Surrogate-model predictions

Zn (0001) deposited on SmSF (001) by ML-r2SCAN+rVV10 (remark: this method failed a lab check: work of separation) => work of separation 0.69 J/m²
Cu (110) deposited on SrCO₃ (001) by ML-r2SCAN+rVV10 (remark: this method failed a lab check: work of separation) => work of separation 0.64 J/m²
PtAl (111) deposited on Rh₂P (111) by ML-r2SCAN+rVV10 => work of separation 3.41 J/m²
bcc W (100) deposited on InP (110) by ML-r2SCAN+rVV10 (remark: this method failed a lab check: work of separation) => work of separation 3.09 J/m²
Zr₂InN (0001) deposited on TlBr (110) by ML-r2SCAN+rVV10 (remark: this method failed a lab check: work of separation) => work of separation 1.63 J/m²
Pm-3n W(110) on Ibam V6Si5(010) by ML-r2SCAN+rVV10 => work of separation 5.8 J/m²
ZrRh₃ (100) deposited on CoPt (100) by ML-r2SCAN+rVV10 => work of separation 4.68 J/m²
β-W (100) deposited on La₂O₂S (0001) by ML-r2SCAN+rVV10 (remark: this method failed a lab check: work of separation) => work of separation 2.02 J/m²
Sn (100) deposited on LaGa₂ (10-12) by ML-r2SCAN+rVV10 => work of separation 1.8 J/m²
PtSb (10-10) deposited on PbBrF (001) by ML-r2SCAN+rVV10 (remark: this method failed a lab check: work of separation) => work of separation 0.26 J/m²
FeSi (100) deposited on ZnCl₂ (010) by ML-r2SCAN+rVV10 => work of separation 1.29 J/m²
PtIn₂ (111) deposited on Ti₂GaN (0001) by ML-r2SCAN+rVV10 => work of separation 3.09 J/m²